Learned estimates of DFT results for real and hypothetical materials

[ML-r2SCAN with HSE06 band edges] HfSi₂/AlGaN₂(0001) (remark: this method failed a lab check): ΦBp = 2.93 eV
[ML-r2SCAN meta-GGA] Er-Ni-Hg compound Er₅NiHg₃ (P6₃/mcm): lowest Drude plasma frequency = 2.02 eV
[ML-r2SCAN meta-GGA] Sc₄Sb₂NTe (P2/m): average sound velocity = 3.16 km/s
[ML-r2SCAN+U shifted to the HSE06 gap] MnInVO4 (P4122): refractive index n (λ → ∞) = 2.08